{"compound": "CoCuMg30O32", "space_group": "P4/mmm", "system": "300 K", "method": "ML-r2SCAN", "anharmonic phonon linewidth as a percentage of phonon frequency (weighted by heat capacity)": 0.91}
{"compound": "Ba6Gd2Mo3O18Ti", "space_group": "Pmc21", "system": "300 K", "method": "ML-r2SCAN+U", "anharmonic phonon linewidth as a percentage of phonon frequency (weighted by heat capacity)": 3.23}
{"compound": "O7Pb2Yb2", "space_group": "Fd-3m", "system": "300 K", "method": "ML-r2SCAN", "anharmonic phonon linewidth as a percentage of phonon frequency (weighted by heat capacity)": 3.27}
{"compound": "Hg2In2Te5", "space_group": "P-3m1", "system": "300 K", "method": "ML-r2SCAN+rVV10", "anharmonic phonon linewidth as a percentage of phonon frequency (weighted by heat capacity)": 6.51}
{"compound": "Ag2CuS4Sb", "space_group": "I-42m", "system": "300 K", "method": "ML-r2SCAN", "anharmonic phonon linewidth as a percentage of phonon frequency (weighted by heat capacity)": 5.81}
{"compound": "LaO8SmTa2", "space_group": "C2", "system": "300 K", "method": "ML-r2SCAN", "anharmonic phonon linewidth as a percentage of phonon frequency (weighted by heat capacity)": 2.43}
{"compound": "Al(SO4)F", "space_group": "P-1", "system": "at 300 K", "method": "ML-r2SCAN+U", "anharmonic phonon linewidth as a percentage of phonon frequency (weighted by heat capacity)": 1.56}
{"compound": "Hf3O8Sr2", "space_group": "C2/m", "system": "300 K", "method": "ML-r2SCAN", "anharmonic phonon linewidth as a percentage of phonon frequency (weighted by heat capacity)": 1.98}
{"compound": "Bi2CaCs12Cu8Nb4O12", "space_group": "P2/m", "system": "300 K", "method": "ML-r2SCAN", "anharmonic phonon linewidth as a percentage of phonon frequency (weighted by heat capacity)": 4.57}
{"compound": "Bi3LaO20TaV3", "space_group": "C2", "system": "300 K", "method": "ML-r2SCAN+U+rVV10", "anharmonic phonon linewidth as a percentage of phonon frequency (weighted by heat capacity)": 5.16}
{"compound": "Y7AgTeSe7S3", "space_group": "P-1", "system": "at 300 K", "method": "ML-r2SCAN", "anharmonic phonon linewidth as a percentage of phonon frequency (weighted by heat capacity)": 3.00}
{"compound": "barium tetrathiophosphate", "space_group": "R-3c", "system": "300 K", "method": "ML-r2SCAN+rVV10", "anharmonic phonon linewidth as a percentage of phonon frequency (weighted by heat capacity)": 3.91}
{"compound": "CsZnP", "space_group": "P63/mmc", "system": "at 300 K", "method": "ML-r2SCAN+rVV10", "anharmonic phonon linewidth as a percentage of phonon frequency (weighted by heat capacity)": 1.50}
{"compound": "F6MgSn2", "space_group": "C2/c", "system": "300 K", "method": "ML-r2SCAN", "anharmonic phonon linewidth as a percentage of phonon frequency (weighted by heat capacity)": 6.05}
{"compound": "PbPO4", "space_group": "Pnma", "system": "at 300 K", "method": "ML-r2SCAN+U", "anharmonic phonon linewidth as a percentage of phonon frequency (weighted by heat capacity)": 3.98}
{"compound": "CuKSSe3TiZn", "space_group": "P1", "system": "300 K", "method": "ML-r2SCAN+rVV10", "anharmonic phonon linewidth as a percentage of phonon frequency (weighted by heat capacity)": 4.58}
{"compound": "Ca4GeSi", "space_group": "R-3m", "system": "300 K", "method": "ML-r2SCAN", "anharmonic phonon linewidth as a percentage of phonon frequency (weighted by heat capacity)": 1.50}
{"compound": "Ge2PbPr2S8", "space_group": "Cc", "system": "300 K", "method": "ML-r2SCAN", "anharmonic phonon linewidth as a percentage of phonon frequency (weighted by heat capacity)": 4.05}
{"compound": "Ca2Cs3NpS6", "space_group": "C2/m", "system": "300 K", "method": "ML-r2SCAN+rVV10", "anharmonic phonon linewidth as a percentage of phonon frequency (weighted by heat capacity)": 2.19}
{"compound": "Cl3H2La2Nd3Se5", "space_group": "P4/nmm", "system": "300 K", "method": "ML-r2SCAN", "anharmonic phonon linewidth as a percentage of phonon frequency (weighted by heat capacity)": 1.81}
{"compound": "In3La3Mg4N12P2", "space_group": "Pm", "system": "300 K", "method": "ML-r2SCAN", "anharmonic phonon linewidth as a percentage of phonon frequency (weighted by heat capacity)": 1.58}
{"compound": "Cu3O5Zn2", "space_group": "C2", "system": "300 K", "method": "ML-r2SCAN", "anharmonic phonon linewidth as a percentage of phonon frequency (weighted by heat capacity)": 1.72}
{"compound": "HfS6Zr2", "space_group": "C2/m", "system": "300 K", "method": "ML-r2SCAN+rVV10", "anharmonic phonon linewidth as a percentage of phonon frequency (weighted by heat capacity)": 3.37}
{"compound": "IrO6Tm3", "space_group": "R-3", "system": "300 K", "method": "ML-r2SCAN", "anharmonic phonon linewidth as a percentage of phonon frequency (weighted by heat capacity)": 1.33}